Approximate values: calculated results with some random noise added.

Note on Sn in place of Ge or Si at the interface of Si on Si0.75Ge0.25(001) (1.66×10¹⁴ per cm²) (remark: the alloy is an ordered stand-in): impurity energy at the interface relative to the Si interior with approximate DFT-r2SCAN is -0.07 eV.
If you need the Ev(MoTe₂) - Ev(GeS) for the P6₃/mmc MoTe₂(0001)/Pnma GeS(100) heterointerface, approximate r²SCAN+rVV10 with HSE06 band edges gives about -0.01 eV.
Using approximate DFT-r2SCAN, we find that the Ec(Ge) - Ec(Si₀.₂₅Ge₀.₇₅) for the interface of Ge on Si0.25Ge0.75(001) (remark: the alloy is an ordered stand-in) is 0.1 eV.
Modelling the H interstitial next to La incorporated on the Al sublattice in alpha-Al₂O₃ with approximate DFT-HSE06, one finds that the pairing energy (isolated defects minus complex) for n-type limit, EF = Ec is about 0.24 eV.
Q: What is the approximate r²SCAN+rVV10 interfacial work of separation for I4/mcm TiSb₂(110) on top of I4₁/amd ScPO₄(110) (remark: this method failed a lab check: work of separation)? A: about 0.99 J/m2.
Entry for diffusion of the Mo_Nb-V_Nb complex in bcc Nb: approximate DFT-r2SCAN Eb(sol–vac) (attraction positive) = about 0.08 eV.
The approximate HSE06+SOC change in electron barrier height (ΔΦB,n) for S for Si in the film (site 1, with 2 Ti and 4 Si as neighbours) at a contact of amorphous Ti0.50Si0.50 on Si, wide sample 2 is 0.1 eV.
Approximate r²SCAN+rVV10 with HSE06 band edges Ec(InSe) - Ec(La₄Ti₃O₁₂) for P63/mmc InSe(0001) on R-3 La4Ti3O12(01-12): -3.8 eV.
